{"compound": "AlSi2Ge2PbO11", "space_group": "Cmc21", "method": "ML-r2SCAN+U", "remark": "without LO-TO splitting", "highest phonon wavenumber at q = 0 (without LO–TO splitting) [cm^-1]": 1069}
{"compound": "amorphous As24Ge44Te14Se18", "method": "an ML model of a learned potential", "density (d) [g/cm^3]": 4.91}
{"compound": "K2CdO2", "space_group": "I4/mmm", "system": "(110) slab, from the bulk band edges", "method": "ML-DFT-HSE06", "VBM depth below vacuum [eV]": 4.81}
{"compound": "Ba3Ho2O6", "space_group": "I4/mmm", "system": "(001) slab", "method": "ML-DFT-r2SCAN", "γ_surf [J/m2]": 0.68}